These calculated values have been blurred a little, so none is exact

wurtzite ZnO, Zn monovacancy paired with the S_O substitutional defect at nearest-neighbour distance by approximate HSE06 (remark: S_O–v_Zn can rearrange into a lower defect) → transition level above valence band (0/-2) 1.85 eV
2H-WSe2, tungsten vacancy beside a rhenium atom occupying a tungsten site by approximate HSE06 → ε(-1/-2) − E_V 1.15 eV
A-La2O3, one N atom in place of a host O atom and substitutional Hf on the La site on neighbouring sites by approximate HSE06 (remark: a level of Hf_La–N_O(-1) may be missing) → E(0/-1) − E_VBM 5.28 eV
bulk hexagonal BN, complex of aluminum substituting for boron and carbon on the boron site by approximate HSE06 (remark: some electrons of Al_B–C_B(-2) may be the host's own; the host may rearrange around Al_B–C_B(-2)) → ε(-1/-2) above the valence band maximum 5.75 eV